Rough figures, taken from calculations and perturbed at random

{"compound": "HfZrO4", "space_group": "Pc, monoclinic", "system": "(Ga_Hf + Ta_Hf) complex, modeled as an ordered alloy", "method": "approximate HSE06", "complex binding energy (energy released on pairing) for (Ga_Hf-Ta_Hf)′′ from Ga_Hf′ + Ta_Hf′ [eV]": 0.04}
{"compound": "zinc-blende InP", "system": "(N_P + Zn_In) complex", "method": "approximate HSE06", "complex binding energy (energy released on pairing) for neutral defects [eV]": 0}
{"compound": "BN", "space_group": "F-43m", "system": "Y migration by the vacancy mechanism, zinc-blende, on B's site, paired with a vacancy of B, charge -3", "method": "approximate r²SCAN", "migration energy (E_m) for three-dimensional transport [eV]": 5.01}
{"compound": "zinc-blende GaP", "space_group": "F-43m, cubic", "system": "(Mg_Ga + V_Ga) complex", "method": "approximate HSE06", "remark": "Mg_Ga–v_Ga(0) can rearrange into a lower defect; Mg_Ga–v_Ga can rearrange into a lower defect; v_Ga can rearrange into a lower defect", "complex binding energy (energy released on pairing) for Fermi energy at the valence band edge [eV]": 1.13}
{"compound": "diamond cubic Si", "space_group": "Fd-3m, cubic", "system": "(P_Si + H_i) complex", "method": "approximate HSE06", "complex binding energy (energy released on pairing) for Fermi energy at mid-gap [eV]": 0.69}
{"compound": "wurtzite ZnO", "space_group": "P63mc, hexagonal", "system": "(Na_Zn + V_O) complex", "method": "approximate HSE06", "remark": "a level of Na_Zn may be missing", "complex binding energy (energy released on pairing) for (Na_Zn-V_O)^• from Na_Zn′ + V_O^•• [eV]": 1.63}
{"compound": "cubic diamond (C)", "system": "(Sn_C + V_C) complex", "method": "approximate HSE06", "(-1/-2) level relative to the valence band maximum [eV]": 3.48}
{"compound": "3C-SiC", "space_group": "F-43m, cubic", "system": "interstitial tantalum diffusion, q=+4, unpaired electrons: 1", "method": "approximate r²SCAN", "migration energy (E_m) for three-dimensional transport [eV]": 2.5}
{"compound": "monoclinic HfO2", "system": "(In_Hf + S_O) complex", "method": "approximate HSE06", "remark": "a level of In_Hf–S_O may be missing", "complex binding energy (energy released on pairing) for Fermi energy at mid-gap [eV]": 0.52}
{"compound": "ZrO2", "space_group": "P21/c", "system": "Au migration by the interstitial mechanism, monoclinic, charge +3", "method": "approximate HSE06", "2D migration barrier in the (1 0 0) plane [eV]": 3.35}
{"compound": "CoSi2", "space_group": "Fm-3m", "system": "Pt migration by the vacancy mechanism, fluorite-type, on Co's site, paired with a vacancy of Co", "method": "approximate r²SCAN", "migration energy (E_m) for three-dimensional transport [eV]": 3.44}
{"compound": "zinc-blende SiGe", "space_group": "F-43m", "system": "Sn on Ge's site next to Sn on Ge's site, an ordered alloy", "method": "approximate HSE06", "remark": "Sn_Ge–Sn_Ge(0) can rearrange into a lower defect; Sn_Ge(0) can rearrange into a lower defect", "complex binding energy (energy released on pairing) for (Sn_Ge-Sn_Ge)^× from Sn_Ge^× + Sn_Ge^× [eV]": 0.22}
{"compound": "2H-WS2", "space_group": "P63/mmc", "system": "C on S's site next to Re on W's site", "method": "approximate HSE06", "remark": "the donor level of Re_W is probably too deep", "complex binding energy (energy released on pairing) for (C_S-Re_W)′ from C_S′ + Re_W^× [eV]": 1}
{"compound": "zinc-blende ZnSe", "space_group": "F-43m, cubic", "system": "nitrogen–vacancy pair moving on the selenium sublattice, q=+1", "method": "approximate HSE06", "migration energy (E_m) for three-dimensional transport [eV]": 2.53}
{"compound": "bixbyite Y2O3", "space_group": "Ia-3, cubic", "system": "interstitial tantalum diffusion, q=+5", "method": "approximate HSE06", "remark": "r2SCAN's barrier changed by -0.42 eV from the smaller supercell to the larger, so it may not be converged in the cell's size; In r2SCAN a form with the displaced host atom further from the guest, or the host further rearranged, lies up to 0.8 eV below the lowest compact form", "migration energy (E_m) for three-dimensional transport [eV]": 1.25}
{"compound": "Ag", "space_group": "Fm-3m", "system": "Ga migration by the vacancy mechanism, fcc, on Ag's site, paired with a vacancy of Ag", "method": "approximate r²SCAN", "migration energy (E_m) for three-dimensional transport [eV]": 0.97}
{"compound": "cubic Sc2O3", "system": "F_O defect", "method": "approximate HSE06", "(+1/0) level relative to the valence band maximum [eV]": 5.55}
{"compound": "α-GaN", "system": "(C_Ga + Mn_Ga) complex", "method": "approximate HSE06", "complex binding energy (energy released on pairing) for neutral defects [eV]": 2.34}
{"compound": "β-Ga2O3", "space_group": "C2/m, monoclinic", "system": "(Zr_Ga + V_Ga) complex", "method": "approximate HSE06", "remark": "Zr_Ga–v_Ga can rearrange into a lower defect", "(0/-2) level relative to the valence band maximum [eV]": 1.79}
{"compound": "wurtzite BeO", "space_group": "P63mc, hexagonal", "system": "(F_O + F_O) complex", "method": "approximate HSE06", "(+2/0) level relative to the valence band maximum [eV]": 6.41}
{"compound": "2H-MoS2", "system": "(Cl_S + Nb_Mo) complex", "method": "approximate HSE06", "complex binding energy (energy released on pairing) for (Cl_S-Nb_Mo)′ from Cl_S^× + Nb_Mo′ [eV]": -0.15}
{"compound": "hexagonal La2O3", "space_group": "P-3m1, trigonal", "system": "germanium–vacancy pair moving on the lanthanum sublattice, q=-2", "method": "approximate HSE06", "remark": "The lowest form's or the saddle's largest moves, in the smaller cell and then in HSE06, add up to over 0.8 Å, so HSE06's value is less sure", "2D migration barrier in the (0 0 1) plane [eV]": 1.69}
{"compound": "tetragonal rutile SnO2", "system": "(F_O + In_Sn) complex", "method": "approximate HSE06", "(+1/0) level relative to the valence band maximum [eV]": 0.38}
{"compound": "AlN", "space_group": "P63mc", "system": "Ga migration by the vacancy mechanism, wurtzite, on Al's site, paired with a vacancy of Al, charge -3", "method": "approximate HSE06", "2D migration barrier in the (0 0 1) plane [eV]": 2.1}